O6 Sc2 Se1 (P42/mnm) | ML-r²SCAN+rVV10 | ΔH_f: -2.5 eV/atom
P-3m1 Sb2Te(0001)/I41/a BaMoO4(001) | ML-r²SCAN+rVV10 (remark: this method failed a lab check) | W_sep: 0.3 J/m2
Pt1 S3 Se2 Y6 (C2/m) | ML-r2SCAN meta-GGA | ħω_p: 2.6 eV
Heusler Fe2VAl | ML-HSE06 hybrid DFT | high-frequency relative permittivity: 25